Predictions of a model fitted to DFT for possibly hypothetical materials:

We ran ML-r²SCAN+rVV10 on a film of Pt2Si(101) on SiC(100) [F-43m], lattice match 2 (remark: this method failed a lab check) and found that its interface separation energy is 3.74 J/m^2.

When P42/nmc HfO2(101) on P63/mmc RhTe(10-10) is calculated with ML-r²SCAN+rVV10 (remark: this method failed a lab check), the interface separation energy is 0.50 J/m^2.

When a film of YCu5(0001) on PtCoO2(0001), lattice match 4 is calculated with ML-r²SCAN+rVV10 (remark: this method failed a lab check), the interface separation energy is 5.78 J/m^2.

When Cmcm Gd3NbO7(100) on R-3c PrAlO3(10-14) is calculated with ML-r²SCAN+rVV10 (remark: this method failed a lab check), the interface separation energy is 1.70 J/m^2.

We ran ML-r²SCAN+rVV10 on Im-3m Na(110) on Pnma NiSi(001), fit 4 (remark: this method failed a lab check) and found that its interface separation energy is 1.52 J/m^2.

We ran ML-r²SCAN+rVV10 on a film of Pb2ZrTiO6(110) [perovskite (100)] on BaSiO3(001) (remark: this method failed a lab check) and found that its interface separation energy is 1.45 J/m^2.

When a film of Sb2Te(0001) on NdSb(100) is calculated with ML-r²SCAN+rVV10 (remark: this method failed a lab check), the interface separation energy is 0.54 J/m^2.

We ran ML-r²SCAN+rVV10 on Fm-3m Li2O(111) on I4/mcm CuAl2(110) (remark: this method failed a lab check) and found that its interface separation energy is 0.89 J/m^2.

When a film of CoGe2(110) on Sb2Te3(0001) is calculated with ML-r²SCAN+rVV10 (remark: this method failed a lab check), the interface separation energy is 0.99 J/m^2.

We ran ML-r²SCAN+rVV10 on a film of triclinic HfZrO4(001) [baddeleyite (001)] on SiO2(001) [I-42d] (remark: this method failed a lab check) and found that its interface separation energy is 3.08 J/m^2.

We ran ML-r²SCAN+rVV10 on a film of NbRuSb(110) on hexagonal GaN(11-20) (remark: this method failed a lab check) and found that its interface separation energy is 2.11 J/m^2.

We ran ML-r²SCAN+rVV10 on Fm-3m Al(100) on P4/mbm Ta3Si2(110) (remark: this method failed a lab check) and found that its interface separation energy is 3.65 J/m^2.

We ran ML-r²SCAN+rVV10 on a film of ZnSnF6(01-12) on Pd3Sn(110) (remark: this method failed a lab check) and found that its interface separation energy is 0.60 J/m^2.

When a film of Nb2GaC(0001) on YB12(110) is calculated with ML-r²SCAN+rVV10 (remark: this method failed a lab check), the interface separation energy is 5.37 J/m^2.

When a film of cubic CdS(110) on NbB(010) is calculated with ML-r²SCAN+rVV10 (remark: this method failed a lab check), the interface separation energy is 2.75 J/m^2.

We ran ML-r²SCAN+rVV10 on a film of Nb3Te4(10-10) on cubic GeTe(100) (remark: this method failed a lab check) and found that its interface separation energy is 0.88 J/m^2.

When a film of PtS2(0001) on MgF2(101) is calculated with ML-r²SCAN+rVV10 (remark: this method failed a lab check), the interface separation energy is 0.27 J/m^2.

We ran ML-r²SCAN+rVV10 on a film of Ir(110) on Pt5Se4(001) (remark: this method failed a lab check) and found that its interface separation energy is 2.62 J/m^2.

We ran ML-r²SCAN+rVV10 on a film of Ca2PI(10-14) on In2Se3(10-10) (remark: this method failed a lab check) and found that its interface separation energy is 0.71 J/m^2.

When a film of TiAl(101) on WSi2(101) is calculated with ML-r²SCAN+rVV10 (remark: this method failed a lab check), the interface separation energy is 3.61 J/m^2.

When a film of α-W(100) on PbTe(100) is calculated with ML-r²SCAN+rVV10 (remark: this method failed a lab check), the interface separation energy is 2.59 J/m^2.

When a film of ZrSe2(0001) on Mg3Nb6O11(0001) is calculated with ML-r²SCAN+rVV10 (remark: this method failed a lab check), the interface separation energy is 1.07 J/m^2.

We ran ML-r²SCAN+rVV10 on P-4m2 AlInAs2(100) [zincblende (110)] on I4/mmm Ca4Sb2O(001) (remark: this method failed a lab check) and found that its interface separation energy is 0.54 J/m^2.

We ran ML-r²SCAN+rVV10 on a film of Si2N2O(010) on CuS2(110) (remark: this method failed a lab check) and found that its interface separation energy is 1.14 J/m^2.